Typical ML-estimated atomic volume of RbGd4Fe3Se11: 24.0 Å³

Parameter used for BaAl2Bi2O7 — ML-estimated volume per atom: 17.0 Å³

Short answer: ML-estimated atomic volume of CeCuPSe (P4/nmm) is 20.3 Å³.

Sr2VSe2ClO8 (P21)? ML-estimated volume per atom is 15.98 Å³.

Typical value at room temperature, ML-estimated atomic volume of ScNb16Se44: 21.3 Å³ per atom

Zn2SCl2O3 features an ML-estimated volume per atom of 18.19 Å³/atom.

The room-temperature ML-estimated volume per atom of V4Se5 is 17.98 Å^3.

CeOs2Ge2 displays an ML-estimated volume per atom of 18.19 Å³.